Learned estimates of DFT results for real and hypothetical materials (not calculations).

ML-r2SCAN+U+rVV10 predicts that FeTl3I5 (#11) has a m*_DOS,h of 4.2 m0.